Surrogate-model predictions for known or invented materials (not simulated directly).

| compound | space group | method | result |
|---|---|---|---|
| BaFe₂Si₂(112) surface | I4/mmm | ML-r²SCAN | r2SCAN-calculated hydrogen adsorption energy ΔE_H -0.6 eV |
| BaMgGaSbO₆ | F4̄3m | ML-r2SCAN+rVV10 | ΔE_f -2.3 eV/atom |
| BaGe₃Mo₂C | Fmmm | ML-r2SCAN+rVV10 | bulk modulus K 113 GPa |
| Cr₂PdC | R3m | ML-r²SCAN | bulk modulus K 167 GPa |